{"formula": "amorphous 62.8ZrO2·32.5TiO2·4.7Bi2O3", "xc": "ML-r2SCAN with HSE06's shift", "remark": "a learned potential made the glass; this method failed a lab check", "estimated Tauc band gap [eV]": 4.16}
{"formula": "amorphous Ge7Te79Se14", "xc": "ML-r2SCAN with HSE06's shift", "remark": "a learned potential made the glass; this method failed a lab check", "estimated Tauc band gap [eV]": 0.59}